# Surrogate-model predictions for possibly hypothetical materials

ML-HSE06 + SOC gives the In0.6875Ga0.3125As0.125P0.875–In0.6875Al0.3125As0.0625P0.9375 heterointerface grown on GaAs(001) (remark: this method failed a lab check) an electron barrier from the first layer into the second of 0.3 eV.